All results below come from a machine-learned surrogate that estimates what the named method would give; none is a calculation or measurement. Some random noise has been added.

ML-estimated r2SCAN+rVV10 puts the film-substrate work of separation (including relaxation, with the impurity remaining on the surface where it is more stable) for Sn(100) in contact with Hf-terminated SrHfO3(101) across an interface containing chlorine at 0.75 monolayer coverage (remark: this method failed a lab check: a work of adhesion's change between two substrates) at 1.0 J/m2.
Note on the Sn(100)/Mo2B(101) interface after the addition of 0.25 ML of aluminum (remark: not checked against measurements): relaxed separation work with ML-estimated r2SCAN is 1.9 J/m2.
If ML-estimated r2SCAN+rVV10 is used for a film of Nb(110) on TiAl-terminated Ti3AlN(111) with 0.58 ML of titanium at the interface (remark: this method has passed no lab check, and failed one on pairs that react), the resulting work of separation is 3.4 J/m2.
As for Rh(001)/PdCoO2(01-12) with 4.6e14 atoms/cm² of carbon between film and substrate (remark: not checked against measurements), the relaxed adhesion energy (work per area to split the interface, minimized over which surface keeps the impurity) with ML-estimated r2SCAN comes out at 1.5 J/m2.
The ML-estimated r2SCAN+rVV10 relaxed work of separation (impurity left on the energetically preferred surface) for the Sn(100)/MoN(0001) stack with chlorine at a coverage of 1.17 ML between the layers (remark: this method has passed no lab check, and failed one on pairs that react) is about 1.3 J/m2.
We consider the W(110)/LaAlO3(10-14) boundary decorated with hydrogen at 0.83 monolayer coverage (remark: this method failed a lab check: a work of adhesion's change between two substrates), for which the ML-estimated r2SCAN+rVV10 relaxed separation work is about 1.0 J/m2.
Checked the ML-estimated r2SCAN+rVV10 relaxed work of separation (cost per unit area of detaching the film, with the impurity on the more favourable face) for the Re(0001)/Hf-terminated SrHfO3(010) interface after the addition of an amount of carbon equivalent to 0.60 ML (remark: this method failed a lab check: a work of adhesion's change between two substrates) and got 1.2 J/m2.
The separation energy per unit area (after relaxation, impurity kept on the side that minimizes the energy) for an interface holding 8.2 boron atoms per square nanometre between Bi(0001) and YVO4(100) (remark: not checked against measurements), according to ML-estimated r2SCAN, is 0.0 J/m2.
Question: For In(101) on B-terminated Mo2B(001) with 3/4 ML of magnesium where the two meet (remark: not checked against measurements), what is the work of separation (relaxed separated slabs minus the joined interface, per unit area, with the impurity on its preferred side) in ML-estimated r2SCAN? Answer: 1.45 J/m2.
The table lists the ML-estimated r2SCAN+rVV10 work of adhesion (energy per area to part the interface into relaxed surfaces, leaving the impurity where the energy is lower) for Ru(0001)/MgO(001) with 5.7e14 atoms/cm² of fluorine between film and substrate (remark: this method failed a lab check: a work of adhesion's change between two substrates) as 1.06 J/m2.
Using ML-estimated r2SCAN, we find that the relaxed separation work (lower of the values for leaving the impurity on the film or on the substrate) for Rh(001)/LiNbO3(11-20) with sulfur at an areal density of 11.0 nm^-2 between film and substrate (remark: not checked against measurements) is 0.2 J/m2.
Estimated work of separation (relaxed, with the impurity staying on whichever surface gives the lower energy) for the NiAl(110)/TiO2-terminated SrTiO3(001) boundary decorated with 5.5 atoms/nm² of carbon (remark: not checked against measurements) (ML-estimated r2SCAN): 0.74 J/m2.
ML-estimated r2SCAN+rVV10 | an overlayer of In(101) on YF3(111) with a sheet density of 8.4e14 sulfur atoms per cm² at the buried interface (remark: this method failed a lab check: a work of adhesion's change between two substrates) | work of separation | 0.52 J/m2
If ML-estimated r2SCAN is used for Pb(111) on AlPO4(10-12) with chlorine at an areal density of 12.6 nm^-2 where the two meet (remark: not checked against measurements), the resulting film-substrate work of separation (including relaxation, with the impurity remaining on the surface where it is more stable) is about 0.2 J/m2.
